| Crystal | Space group | Functional | Result |
|---|---|---|---|
| orthorhombic CaAl₂Te₂Se₂ | Cccm | ML-r²SCAN+rVV10 | elastic constant C33 50 GPa |
| SiS | Cmc21 | ML-r²SCAN+D4 | Young's modulus E 51 GPa |